ML-r²SCAN gives Ir and Si on each other's sites in Ir4Si5 (space group P21/m) (charge: 0) an energy required to interchange two atoms on nearby lattice sites of 2.35 eV.
ML-HSE06 with spin–orbit coupling predicts that Si0.125Ge0.875/In0.5Al0.5As0.25P0.75 on InP(001) (remark: this method failed a lab check) has a valence band offset of Si$_{0.125}$Ge$_{0.875}$ with respect to In$_{0.5}$Al$_{0.5}$As$_{0.25}$P$_{0.75}$ of 1.07 eV.
ML-r2SCAN+rVV10 predicts that P6$_{3}$/mmc Ti$_{2}$GaC(0001)/Fm$\bar{3}$m TiN(100) (remark: this method failed a lab check) has a work of separation of 3.04 J/m².
ML-r2SCAN with HSE06 band edges gives interstitial H in Cu$_{2}$ScGaO$_{4}$ (space group P$\bar{3}$m1, No. 164) (remark: further charges may be stable) a charge-state transition level (0/1-) referenced to the VBM of 2.15 eV.